# Output of a DFT surrogate for known or invented materials (not first-principles results)

When K3Ta2Br9 (space group C2221) is calculated with ML-r2SCAN+U+rVV10 shifted to the HSE06 gap, the birefringence (λ = 589 nm) is 0.249.
We ran ML-r2SCAN+U shifted to the HSE06 gap on Pr$_{2}$CoSrBa$_{2}$F$_{14}$ (space group C2/c) and found that its birefringence (λ = 589 nm) is 0.0126.
We ran ML-r2SCAN+rVV10 shifted to the HSE06 gap on GaSiSe (space group R$\bar{3}$m) and found that its birefringence (λ = 589 nm) is 0.090.
When BiMg$_{2}$O$_{6}$As (space group Cmcm) is calculated with ML-r2SCAN shifted to the HSE06 gap, the birefringence (λ = 589 nm) is 0.091.